Calculated results with some random noise added

When a complex of Bi at a Si site and a H_i interstitial in diamond cubic Si is calculated with approximate HSE06 (remark: at or just beyond a band edge in HSE06), the transition level above valence band (+2/0) is -0.34 eV. We ran approximate HSE06 on the Nb_Hf-V_O complex in monoclinic HfO2 and found that its ε(+2/+1) referenced to the valence band edge is 3.68 eV. When a complex of C in place of one O atom and a C atom occupying an O site in β-Ga2O3 (C2/m) is calculated with approximate HSE06 (remark: C_O–C_O(+4) may not be converged; the host may rearrange around C_O–C_O(+4)), the transition level above valence band (+4/+2) is 1.61 eV.